# Approximate values from a learned model for possibly hypothetical materials

We ran ML-r²SCAN on K₁₁Ge₃Se₂Br₁₃ (space group P3̄m1) and found that its r2SCAN Eg w/o SOC is 2.67 eV. When TbAgTe2 (space group I41md) is calculated with ML-HSE06, the sub-gap reflectivity R is 0.262.